compound, symmetry, system, theory, remark, result
Ca4Zn8CrTe3O24, R3, "neutral O-site vacancy, at the O-rich extreme", ML-DFT (r2SCAN), -, E_f 1.78 eV
Zr6Cr2Sb8Pt9, I-4m2, "P-for-Cr substitution, in the growth limit that most favours this defect", ML-r²SCAN with HSE06 band edges, further charges may be stable, midgap formation energy 1.57 eV